Al2InO6Y (R-3, No. 148)
functional: ML-hybrid DFT (HSE06)
optical permittivity ε_opt: 3.4

AsS3SeTl3 (P63, No. 173)
functional: ML-r²SCAN and r²SCAN+rVV10
optical permittivity ε_opt: 7.2

BeMgTe2 (P-4m2, No. 115)
functional: ML-hybrid DFT (HSE06)
optical permittivity ε_opt: 5.9

C2O4Zn2 (P21/c, No. 14)
functional: ML-DFT (r2SCAN)
optical permittivity ε_opt: 3.2